Crystal; Symmetry; Theory; Remark; Result
GaAs0.4375Sb0.5625/In0.25Al0.75As heterostructure, pseudomorphic on GaAs(110); -; ML-HSE06 with spin–orbit coupling; this method failed a lab check; conduction-band edge of In0.25Al0.75As above that of GaAs0.4375Sb0.5625 0.0 eV
NiGaSn; I4/mmm; ML-r2SCAN; -; E_form -0.2 eV atom⁻¹
W3Pt4Al2; C2/m; ML-r2SCAN; -; shear elastic modulus 114 GPa
Sc2Sn3Bi; I41/amd; ML-r2SCAN; -; shear elastic modulus 35 GPa